Estimated by a model fitted to DFT

Task: estimate the ML-HSE result for the As_O–Ni_i pair in bixbyite Y2O3.
Answer: pairing energy (As_O^3+ + Ni_i^2+ ⇌ (As_O-Ni_i)^5+, energy released on pairing) -0.79 eV

Task: estimate the estimated HSE result for Ca on Zn's site next to Sc on Zn's site in wurtzite ZnO (space group P63mc).
Answer: pairing energy (neutral pair from neutral constituents, energy released on pairing) 0.06 eV

Q: What does ML-predicted HSE give for the F_O–O_i pair in α-quartz SiO2 (space group P3221, No. 154)?
A: The pairing energy (F_O^+ + O_i^2- ⇌ (F_O-O_i)^-, energy released on pairing) is 5.5 eV.

Task: estimate the estimated HSE result for the Ta_W–Cu_i pair in 2H-WS2 (space group P63/mmc, No. 194).
Answer: pairing energy (Ta_W^- + Cu_i^+ ⇌ (Ta_W-Cu_i)^0, energy released on pairing) 0.64 eV